# Surrogate-model predictions for known or invented materials (not calculations)

Q: What does ML-DFT-r2SCAN give for Al5NbZn4 (P4/mmm, tetragonal)?
A: The mean ε2 over 800–2500 nm (interband only, no Drude term) is 56.0.

Task: estimate the ML-DFT-r2SCAN result for Ca4GaNi3C4N4 (P-3).
Answer: mean ε2 over 800–2500 nm (interband only, no Drude term) 8.7

Task: estimate the ML-DFT-r2SCAN result for Hg3Tl3S (P2_1/m, monoclinic).
Answer: mean ε2 over 800–2500 nm (interband only, no Drude term) 13.3

Q: What does ML-DFT-r2SCAN give for Ba2Pd3AgGa4 (P-4m2)?
A: The mean ε2 over 800–2500 nm (interband only, no Drude term) is 40.6.